Estimates, from a fitted model

For each compound: ML-estimated electron affinity [eV]; ML-estimated melting temperature [K]; ML-estimated energy of formation [eV/atom]
KAu, 2.02, 895, -0.26
N5Si3Sm, 1.57, 2063, -1.44
CH6IPbCl3, 3.36, 433, -0.49
nitrogen trichloride (NCl3), 3.99, 192, 0.09
Mg0.18OZn0.82, 4.17, 2088, -2.04
Ag3As6C6K2Na, 3.10, 741, 0.35
Ag2CsSb, 2.04, 906, -0.26
Rb0.9Cs0.1Au, 1.83, 803, -0.28
CGeO, 3.21, 869, -0.58
AlH9Mo, 2.40, 376, 0.07